Surrogate-model predictions for known or invented materials.

When Sn3Ge10Te10S3 (space group R3) is calculated with ML-HSE06, the estimated band gap E_g is 0.8 eV.
We ran ML-r²SCAN+rVV10 with HSE06 band edges on Na(110) on MgWO4(010) (wolframite structure) and found that its n-type Schottky barrier height is 0.3 eV.
We ran ML-HSE06 + spin-orbit coupling on the junction between Al₀.₁₂₅Ga₀.₈₇₅As₀.₃₇₅Sb₀.₆₂₅ and In₀.₄₃₇₅Al₀.₂₅Ga₀.₃₁₂₅As₀.₄₃₇₅P₀.₅₆₂₅, strained to GaAs₀.₀₆₂₅Sb₀.₉₃₇₅ (001) (remark: this method failed a lab check) and found that its valence band discontinuity ΔE_v (positive if higher in the first layer) is 0.5 eV.
When the junction between CdSeTe (Te content 62.5%) and CdSeTe (Te content 81.25%), strained to CdTe (001) is calculated with ML-HSE06 + spin-orbit coupling (remark: this method failed a lab check), the conduction band discontinuity ΔE_c (positive if higher in the second layer) is 0.1 eV.
When the (100) Y₃Ir₄P₄ surface (space group Immm, No. 71) is calculated with ML-r2SCAN, the work function is 4.0 eV.
When a neutral S vacancy in BaLaCuS3 (space group Pnma) (S-rich) is calculated with ML-r2SCAN, the formation energy E_f is 4.1 eV.
We ran ML-r²SCAN+rVV10 on glassy 61.6SiO₂–16.3Al₂O₃–22.1SnO₂ (mol%) (remark: a learned potential made the glass) and found that its formation energy relative to the pure elements is -2.7 eV per atom.
We ran ML-PBEsol on the (100) Zr₅Ta₉Hg₃Mo₆ surface (space group Pmmn, No. 59) and found that its work function is 4.4 eV.
When a KBr(100)/CsBr(110) junction, lattice match 2 is calculated with ML-r²SCAN+rVV10 (remark: this method failed a lab check), the ideal work of separation is 0.2 J/m^2.
We ran ML-HSE06 on a substitutional Al impurity at the Mg site (Al_Mg) in Mg₃HgSe₄ (space group P4̄3m, No. 215) (remark: further charges may be stable) and found that its donor level (+/0) above E_v is 2.3 eV.
When amorphous Si93Zr7 oxynitride with 40% N is calculated with ML-r²SCAN+rVV10 (remark: a learned potential made the glass), the formation energy relative to the pure elements is -2.1 eV per atom.
We ran ML-r²SCAN+rVV10 on Pb(001) on GaPO4(01−12) (berlinite structure) (remark: this method failed a lab check) and found that its ideal work of separation is 0.5 J/m^2.